1. cotunnite-type barium hydride, 300 K: ML-r²SCAN four-phonon share of heat-carrying phonon scattering in per cent 8
2. rhombohedral TmTlSe₂ (#166), 300 K: ML-r2SCAN+rVV10 four-phonon share of heat-carrying phonon scattering in per cent 21
3. orthorhombic CdSrCaP₂ (#36), 300 K: ML-r2SCAN+rVV10 four-phonon share of heat-carrying phonon scattering in per cent 6
4. triclinic Cu₄InAl₂ZrS₈ (#2), 300 K: ML-r2SCAN+rVV10 four-phonon share of heat-carrying phonon scattering in per cent 18
5. zircon-type europium orthovanadate, 300 K: ML-r²SCAN four-phonon share of heat-carrying phonon scattering in per cent 8
6. rhombohedral Bi₆Sr₂BaTe₄S₈ (#166), 300 K: ML-r2SCAN+rVV10 four-phonon share of heat-carrying phonon scattering in per cent 10
7. monoclinic MgP₂ (#14), 300 K: ML-r²SCAN four-phonon share of heat-carrying phonon scattering in per cent 7
8. triclinic V₃AlO₉ (#2), 300 K: ML-r²SCAN four-phonon share of heat-carrying phonon scattering in per cent 24